Surrogate-model predictions

{"compound": "trigonal Ta2C (0001) on a tetragonal Ga2Te5 (100) substrate", "method": "ML-estimated r²SCAN+rVV10", "remark": "this method failed a lab check: work of separation", "work of separation [J/m²]": 2.62}